Task: estimate the ML-r²SCAN+rVV10 result for Os1 S1 Se2 Y4 [P2/m].
Answer: absorption of a small sphere in water (700 to 1350 nm) 11.0 μm²/μm³

Task: estimate the ML-r²SCAN result for Mg1 S4 Ti2 [Fd$\bar{3}$m].
Answer: absorption of a small sphere in water (700 to 1350 nm) 9.5 μm²/μm³

Task: estimate the ML-r²SCAN result for Ca5 Ga2 Rh3 Si3 Sr1 [P6$_3$/mmc].
Answer: absorption of a small sphere in water (700 to 1350 nm) 6.51 μm²/μm³

Q: What does ML-r²SCAN give for Al1 Er1 Zn11 [C2/m]?
A: The absorption of a small sphere in water (700 to 1350 nm) is 3.30 μm²/μm³.